Crystal  Theory  Remark  DC dielectric constant
amorphous 59SiO2–41TiO2 (mol%)  ML-r²SCAN  a learned potential made the glass  8